Machine-learning estimates, not calculations

* bixbyite In2O3, substitutional F on the O sublattice next to an O atom at an interstitial site: ML-estimated HSE06 (remark: shallow levels aren't counted) +1/-1 level, VBM-referenced 1.63 eV
* hafnon, HfSiO4, Mg_Hf-Mo_Si complex: surrogate HSE06 (remark: shallow levels aren't counted) ε(-2/-3) above the valence band maximum 6.46 eV
* silicon, first-neighbour pair formed by substitutional As on the Si site and Cr at an interstitial site: estimated HSE06 binding energy (positive if they attract) (Fermi level at mid-gap) -0.41 eV
* rhombohedral LaAlO3 (space group R-3c), one Sr atom in place of a host Al atom next to substitutional Zr on the Al site: ML-predicted HSE06 pair binding energy (Sr_Al(0) + Zr_Al(+1) → Sr_Al–Zr_Al(+1)) 0.12 eV
* BN (space group P63/mmc), diffusing Ru interstitials, q = +3, hexagonal: surrogate r2SCAN long-range migration barrier 0.97 eV
* HfZrO4 (space group Pc), C_i interstitial beside silver on the hafnium site, an ordered alloy: estimated HSE06 (remark: shallow levels aren't counted) E(-1/-2) − E_VBM 3.7 eV
* o-HfO2 (space group Pca21), vacancy on the Hf sublattice and Se at a site normally held by O side by side: surrogate HSE06 (remark: shallow levels aren't counted) transition level above valence band (-2/-4) 3.19 eV
* 2H-WS2, Cl_S-V_W complex: ML-HSE06 complex binding energy for total charge -2 2.45 eV
* CdTe (space group F-43m), interstitial beryllium diffusion, zinc-blende, charge +2: ML-r2SCAN migration barrier 0.66 eV
* C, Mg_C + V_C complex carrying total charge +2, diamond-cubic: ML-predicted r2SCAN activation energy for migration 7.44 eV
* alpha-Al2O3 (space group R-3c), Fe_Al-Fe_Al complex: estimated HSE06 neutral complex dissociation energy 0.29 eV
* 4H-SiC, nearest-neighbor pair of an extra, interstitial C atom and Ti replacing a C atom: surrogate HSE06 (remark: shallow levels aren't counted) E(+1/0) − E_VBM 1.63 eV